Estimated by a model fitted to DFT

{"compound": "alpha-quartz silicon dioxide", "system": "Nb(Si)-Ga(Si) associate", "method": "surrogate hybrid DFT (HSE06)", "binding energy (positive if they attract) (Ga_Si(0) + Nb_Si(+1) → Ga_Si–Nb_Si(+1)) [eV]": 0.4}
{"compound": "rutile germanium oxide", "system": "V(O)-Lu(Ge) associate", "method": "ML-estimated hybrid DFT (HSE06)", "binding energy (positive if they attract) (between neutral defects) [eV]": 2.98}
{"compound": "cubic diamond (carbon)", "system": "Li(i)-O(C) associate", "method": "estimated hybrid DFT (HSE06)", "binding energy (positive if they attract) (between neutral defects) [eV]": 4.55}
{"compound": "β-Ga2O3", "space_group": "C2/m", "system": "Ti on Ga's site next to interstitial Cu", "method": "estimated hybrid DFT (HSE06)", "binding energy (positive if they attract) (Ti_Ga(+1) + Cu_i(+1) → Ti_Ga–Cu_i(+2)) [eV]": -0.27}
{"compound": "Si2N2O", "space_group": "Cmc21", "system": "B on Si's site next to Ca on Si's site", "method": "surrogate hybrid DFT (HSE06)", "binding energy (positive if they attract) (B_Si(-1) + Ca_Si(0) → B_Si–Ca_Si(-1)) [eV]": 1.19}
{"compound": "alpha-aluminium oxide", "space_group": "R-3c", "system": "N(O)-As(Al) associate", "method": "ML-hybrid DFT (HSE06)", "binding energy (positive if they attract) (As_Al(+2) + N_O(+3) → As_Al–N_O(+5)) [eV]": -1.48}
{"compound": "2H-tungsten disulphide", "system": "Zr(W)-Ta(W) associate", "method": "ML-hybrid DFT (HSE06)", "binding energy (positive if they attract) (Fermi level at mid-gap) [eV]": -0.79}
{"compound": "HfO2", "space_group": "Pca21", "system": "F on O's site next to Sn on Hf's site", "method": "surrogate hybrid DFT (HSE06)", "binding energy (positive if they attract) (between neutral defects) [eV]": 1.17}